Machine-learning estimates, not calculations

Crystal  Symmetry  System  Functional  Remark  Result
h-BN  -  W substitutional on B next to a Si substitutional on B  ML-estimated HSE06 hybrid DFT  shallow levels aren't counted  (+2/+1) thermodynamic transition level above the valence band edge 2.35 eV
anatase TiO2  -  Na at an interstitial site next to an As substitutional on Ti  estimated HSE06 hybrid DFT  -  complex binding energy ((As(Ti)–Na(i))× formed from As(Ti)′ + Na(i)•, energy cost of separating the pair) 0.33 eV
beta-Ga2O3  -  Cl at an interstitial site next to a Re substitutional on Ga  ML-estimated HSE06 hybrid DFT  shallow levels aren't counted  (+3/+2) thermodynamic transition level below the conduction band edge 2.26 eV
sphalerite (ZnS)  -  Zn vacancy next to a P substitutional on S  estimated HSE06 hybrid DFT  -  complex binding energy (neutral pair from neutral constituents, energy cost of separating the pair) 1.49 eV
3C-SiC  F-43m  Cl on C's site next to Ga on Si's site  estimated HSE06 hybrid DFT  -  complex binding energy ((Cl(C)–Ga(Si))× formed from Cl(C)• + Ga(Si)′, energy cost of separating the pair) 1.37 eV
w-AlN  -  Y substitutional on Al next to a Fe substitutional on Al  ML-estimated HSE06 hybrid DFT  -  complex binding energy (neutral pair from neutral constituents, energy cost of separating the pair) 0.09 eV
α-quartz SiO2  -  K at an interstitial site next to a Re substitutional on Si  ML-HSE06 hybrid DFT  -  complex binding energy ((Re(Si)–K(i))′ formed from Re(Si)× + K(i)′, energy cost of separating the pair) 1.68 eV
Ge  Fd-3m  Hf migration by the vacancy mechanism, diamond-cubic, on Ge's site, paired with a vacancy of Ge, charge -1  estimated r2SCAN meta-GGA  -  migration barrier 1.52 eV
zinc-blende GaAs  F-43m  Ga on As's site next to Mg on Ga's site  ML-predicted HSE06 hybrid DFT  shallow levels aren't counted  (+1/0) thermodynamic transition level below the conduction band edge 1.22 eV
ceria (CeO2)  Fm-3m  Zn on Ce's site next to interstitial F  ML-estimated HSE06 hybrid DFT  -  complex binding energy (neutral pair from neutral constituents, energy cost of separating the pair) 1.3 eV
ZnO  P63mc  interstitial Al diffusion, wurtzite, +1 charge state  ML-predicted r2SCAN meta-GGA  -  migration barrier 1.19 eV
cubic diamond (C)  -  N at an interstitial site next to a substitutional P dopant  estimated HSE06 hybrid DFT  shallow levels aren't counted  (+1/0) thermodynamic transition level above the valence band edge 1.53 eV